Estimated by a model fitted to DFT

A complex of substitutional Ni on the Ti sublattice and an extra, interstitial O atom in anatase TiO2 in I41/amd was studied in ML-HSE06, where its stabilization energy of the pair in Ni_Ti(0) + O_i(+2) + h⁺ → Ni_Ti–O_i(+3) equals 0.67 eV.
One F atom in an interstitial position immediately neighbouring Sn substituting for Zr in monoclinic ZrO2 was studied in estimated HSE06, where its binding energy with pair and constituents neutral equals 0.06 eV.
Within estimated HSE06, the Co_C–V_C complex, q = +3 in 3C-SiC is found to have a migration barrier of 5.34 eV.
Gallium migration by the interstitial mechanism in GeO2 in P42/mnm (rutile, charge +3) was studied in ML-predicted HSE06, where its activation energy for migration equals 0.28 eV.
Within ML-estimated HSE06, substitutional Be on the Ga sublattice next to an As_i interstitial in zinc-blende GaAs is found to have an equilibrium binding energy at the conduction band's bottom of 0.14 eV.
The Si_Hf-Na_i complex in monoclinic HfO2 in P21/c was studied in ML-estimated HSE06 (remark: shallow levels aren't counted), where its transition level above valence band (+1/0) equals 4.51 eV.
Within ML-HSE06, O on Zn's site next to S on O's site in wurtzite ZnO is found to have a charge-conserving binding energy for O_Zn(-2) + S_O(0) → O_Zn–S_O(-2) of 1.73 eV.
As occupying one Hf site and In at a site normally held by Hf side by side in Hf0.5Zr0.5O2 in hafnia's polar orthorhombic form, with Hf and Zr in alternate (001) planes was studied in estimated HSE06, where its binding energy in the neutral charge state equals 3.42 eV.
Within ML-predicted HSE06, the Hf vacancy and C substituting for Si side by side in HfSiO4 in I41/amd is found to have a binding energy (positive if they attract) (C_Si(-2) + v_Hf(-4) → C_Si–v_Hf(-6)) of -1.54 eV.
Within ML-HSE06, Ga(i) [+1] in YF3 in Pnma (orthorhombic) is found to have a migration barrier of 1.02 eV.
Br on Se's site next to a vacancy of Zn in zinc-blende ZnSe was studied in surrogate HSE06, where its Fermi-level-dependent binding energy at the valence band's top equals 0.58 eV.
K on the Cu site paired with a Cu vacancy in fcc Cu was studied in ML-estimated r2SCAN, where its migration barrier equals 1.18 eV.